Learned estimates of DFT results for real and hypothetical materials (not calculations):

According to ML-DFT-r2SCAN, amorphous SiO2/HfO2 with a mixed-oxide dipole layer (50% Ge, 50% Ra) (remark: a learned potential made the glass; this method failed a lab check; the HfO2 is largely crystalline) has a gate threshold voltage shift of -0.783 V.
According to ML-r2SCAN+rVV10, C14H18La2O5Cd [C2/c] has a shear modulus μ of 10.6 GPa.
At the ML-r2SCAN with HSE06's shift level, a-Si0.61B0.25Nb0.14O1.94 (remark: a learned potential made the glass; this method failed a lab check) shows an estimated Tauc band gap of 5.10 eV.
At the ML-DFT-PBEsol level, Fe18Mn2Y3P14 [I4/mmm] shows an enthalpy of formation of -0.82 eV/atom.
At the ML-r2SCAN+rVV10 level, the (110) surface of TiTaW6 [P4/mmm] shows a vacuum work function of 4.79 eV.
At the ML-DFT-r2SCAN level, PbTa/Al2O3, with 4.5 interfacial O atoms per nm² (remark: a learned potential made the glass; this method failed a lab check) shows a Φm,eff of 4.52 eV.
According to ML-RPBE, the (20-1) InZnAgTe3 surface [Cm] has an energy of hydrogen adsorption with the revised Perdew–Burke–Ernzerhof (RPBE) functional of 0.97 eV.
At the ML-HSE06, on the structure from r2SCAN+U level, MgV4O10 [P-1] shows a high-frequency relative permittivity of 4.35.
At the ML-DFT-r2SCAN level, the (001) Pt6YSi6 surface [P-4b2] shows a vacuum work function of 4.55 eV.
At the ML-r2SCAN+rVV10 with HSE06 band edges level, trigonal MgAl2C2 (10-11) covered by delafossite PtCoO2 (01-12), lattice match 3 (remark: this method failed a lab check) shows an n-type barrier height of 2.05 eV.
At the ML-DFT-r2SCAN level, CuMnLa2As2O2 [P-4m2] shows a shear modulus μ of 41.5 GPa.
According to ML-DFT-r2SCAN, a-Al0.6Si0.26La0.14O1.63 (remark: a learned potential made the glass) has an estimated E_gap (incl. tail states) of 4.26 eV.
At the ML-r2SCAN+rVV10 level, Ir(111) on Nb-ended NbB2(0001) (aluminium diboride structure) (remark: this method failed a lab check) shows an interfacial work of separation of 6.33 J m-2.
According to ML-DFT-r2SCAN, Si2AsPt9 [P-62m] has an estimated Eg of 0.00 eV.
According to ML-r2SCAN+rVV10, Al and Bi on each other's sites in ZnBiAlSe4 [I-4] (charge: 0) has a formation energy of a close antisite pair of 1.31 eV.
According to ML-DFT-r2SCAN, the (010) Sn9HfO20 surface [C2/m] has an ionization energy of 7.62 eV.